Input parameters for intermetallic ZrTaNb: ML-estimated Poisson's ratio = 0.37